formula  symmetry  case  method  energy of formation [eV]
Gd24Ga8O47  Pm  neutral O vacancy, O-rich  ML-r²SCAN  4.43